Learned estimates of DFT results

crystal; functional; remark; low-frequency dielectric constant
amorphous Se0.54Te0.31Ge0.15; ML-r²SCAN; a learned potential made the glass; 14.8